Machine-learning estimates, not calculations

Compound  Symmetry  System  Theory  Remark  Result
theta-aluminum(III) oxide  -  Si_{Al}-C_{O} associate  surrogate DFT-HSE06  -  association energy for neutral defects (energy cost of separating the pair) 3.98 eV
ZnTe  F-43m  Zr on Zn's site next to a vacancy of Te  ML-estimated DFT-HSE06  -  association energy for (Zr_{Zn}-V_{Te}) (q = +2) from Zr_{Zn} (q = +2) + V_{Te} (q = 0) (energy cost of separating the pair) 0.53 eV
B3 aluminium arsenide  -  H_{i}-Mo_{Al} associate  ML-estimated DFT-HSE06  shallow levels aren't counted  transition level ε(-/0) measured down from the CBM 0.43 eV
α-quartz SiO2  P3221  P on Si's site next to interstitial Na  surrogate DFT-HSE06  shallow levels aren't counted  transition level ε(0/2+) measured from the VBM 4.39 eV
HfO2  Pca21  Si on Hf's site next to interstitial Co  ML-DFT-HSE06  -  association energy for Fermi level at the conduction band minimum (energy cost of separating the pair) 0.75 eV
2H-WSe2  P63/mmc  Te on Se's site next to interstitial Cu  ML-estimated DFT-HSE06  shallow levels aren't counted  transition level ε(0/+) measured from the VBM 1.35 eV
baddeleyite (zirconium(IV) oxide)  -  W_{Zr}-Se_{O} associate  surrogate DFT-HSE06  -  association energy for (Se_{O}-W_{Zr}) (q = +6) from Se_{O} (q = +4) + W_{Zr} (q = +2) (energy cost of separating the pair) -1.18 eV
diamond cubic Si  Fd-3m  Ca on Si's site next to Sn on Si's site  ML-predicted DFT-HSE06  -  association energy for (Ca_{Si}-Sn_{Si}) (q = -1) from Ca_{Si} (q = -1) + Sn_{Si} (q = 0) (energy cost of separating the pair) 0.16 eV
garnet Y3Al5O12  -  V_{O}-mediated As_{O} diffusion, q=-1  ML-estimated DFT-r2SCAN  -  migration barrier 3.54 eV
rutile germanium(IV) oxide  No. 136  Zn_{Ge}-Fe_{Ge} associate  ML-estimated DFT-HSE06  shallow levels aren't counted  transition level ε(0/+) measured from the VBM 0.45 eV
zinc-blende gallium monoarsenide  No. 216  Sr_{Ga}-La_{Ga} associate  estimated DFT-HSE06  shallow levels aren't counted  transition level ε(-/0) measured from the VBM 0.19 eV
4H-carborundum  -  Cu_{i}-V_{Si} associate  ML-predicted DFT-HSE06  shallow levels aren't counted  transition level ε(0/+) measured from the VBM 0.24 eV
diamond-cubic carbon  -  V_{C}-mediated Ca_{C} diffusion, q=-2  ML-predicted DFT-r2SCAN  -  migration barrier 8.8 eV
β-trisilicon tetranitride  No. 176  Sn_{Si}-Mg_{Si} associate  ML-estimated DFT-HSE06  shallow levels aren't counted  transition level ε(-/0) measured from the VBM 0.83 eV
rutile SnO2  P42/mnm  As on O's site next to Be on Sn's site  ML-predicted DFT-HSE06  shallow levels aren't counted  transition level ε(+/3+) measured from the VBM 1.64 eV
boron nitride (BN)  No. 216  Ti_{B}-Li_{B} associate  ML-DFT-HSE06  shallow levels aren't counted  transition level ε(0/+) measured from the VBM 0.65 eV